Estimates from a network trained on simulations:

formula	space group	method	estimated energy gap [eV]
thallium scandium zirconium selenide (TlScZr2Se6)	R-3	ML-HSE06	1.59